* ZrRh2AlSb2 (space group P-4m2), (001) surface: ML-RPBE adsorption energy of CO by RPBE -1.14 eV
* trigonal Cu3Be2 (space group P-3m1, no. 164), (0001) slab: an ML model of the study of adsorption in HSE06+D4 (starting from r2SCAN's structures) adsorption energy of H by HSE06+D4 -0.41 eV
* orthorhombic WPdSi (space group Pnma, no. 62), (210) slab: ML-RPBE adsorption energy of N by RPBE -0.87 eV
* tetragonal Pd14ZnBi (space group I-4, no. 82), (110) slab: ML-DFT (r2SCAN) adsorption energy of CO by r2SCAN -2.07 eV
* Ba8Li2Mg3Cr4O23 (space group Cmc21), (010) surface: ML-RPBE adsorption energy of CO by RPBE -0.51 eV
* CeK2O6 (space group P-31m), (0001) surface: ML-RPBE adsorption energy of H by RPBE -1.28 eV
* orthorhombic Sr2Ge3BOsAu (space group Fmmm, no. 69), (011) slab: ML-RPBE adsorption energy of S by RPBE -1.59 eV
* cubic ZrCu4Ag (space group F-43m, no. 216), (111) slab: ML-DFT (r2SCAN) adsorption energy of F by r2SCAN -1.87 eV
* hexagonal FePb2 (space group P6222, no. 180), (11-21) slab: ML-RPBE adsorption energy of N by RPBE 0.26 eV
* Th3Nb5PN10 (space group Pmmm), (010) surface: ML-RPBE adsorption energy of O by RPBE -0.95 eV
* rhombohedral CaTh3Ge9Sb12As4 (space group R-3m, no. 166), (01-12) slab: an ML model of the study of adsorption in HSE06+D4 (starting from r2SCAN's structures) adsorption energy of OH by HSE06+D4 -1.10 eV
* hexagonal TbNi4B (space group P6/mmm, no. 191), (11-21) slab: ML-RPBE adsorption energy of OH by RPBE -1.16 eV
* W2N (space group Pbcn), (110) surface: ML-RPBE adsorption energy of H by RPBE -0.76 eV
* monoclinic CaTc2Ge2 (space group C2/m, no. 12), (401) slab: an ML model of the study of adsorption in HSE06+D4 (starting from r2SCAN's structures) adsorption energy of F by HSE06+D4 -1.91 eV
* hexagonal ErPdSn (space group P-62m, no. 189), (21-31) slab: ML-BEEF-vdW, on RPBE's structures adsorption energy of CO by BEEF-vdW -1.06 eV
* monoclinic Y5TaN6 (space group C2/m, no. 12), (001) slab: an ML model of the study of adsorption in HSE06 (starting from r2SCAN's structures) adsorption energy of H by HSE06 -1.02 eV